Estimated by a model fitted to DFT

ML-estimated r2SCAN+rVV10 gives a hexagonal tantalum disilicide (10-10)/tetragonal molybdenum dioxide (001) stack an interfacial work of separation of 2.79 J m-2.
ML-estimated r2SCAN+rVV10 predicts that Aea2 Si2CN4(100) on Cmc21 BaZnF4(010) has an interfacial work of separation of 0.9 J m-2.
ML-estimated r2SCAN+rVV10 gives P-3m1 Ag2BaS2(10-11) on R-3m KLuS2(0001) an interfacial work of separation of 0.47 J m-2.
ML-estimated r2SCAN+rVV10 gives a tetragonal hafnium dihydride (101)/rhombohedral NaErS2(10-11) stack (remark: this method failed a lab check: work of separation) an interfacial work of separation of 0.97 J m-2.
ML-estimated r2SCAN+rVV10 predicts that an orthorhombic chromium monoboride (111)/tetragonal copper dialuminide (110) stack has an interfacial work of separation of 3.19 J m-2.
ML-estimated r2SCAN+rVV10 predicts that Fm-3m NiSi2(111) on P-31m CdAs2O6(10-11) (remark: this method failed a lab check: work of separation) has an interfacial work of separation of 2.02 J m-2.
ML-estimated r2SCAN+rVV10 gives a cubic cobalt disilicide (111)/orthorhombic germanium selenide (100) stack (remark: this method failed a lab check: work of separation) an interfacial work of separation of 0.7 J m-2.
ML-estimated r2SCAN+rVV10 gives a tetragonal titanium trialuminide (101)/tetragonal pentatantalum trisilicide (110) stack an interfacial work of separation of 4.57 J m-2.